ML estimates for possibly hypothetical materials.

AlZnAg6Sr2 [C2/m] by ML-r2SCAN meta-GGA => spectral width of the indefinite-permittivity range 0.000 eV
Pd4OsIrNiInSc6 [Amm2] by ML-r2SCAN meta-GGA => spectral width of the indefinite-permittivity range 0.000 eV